Surrogate-model predictions

* 4H-silicon carbide [P6₃mc, #186], Cl–Mn complex (Cl(C)–Mnᵢ): estimated HSE06 (remark: shallow levels aren't counted) E(+1/0) - E_VBM 2.28 eV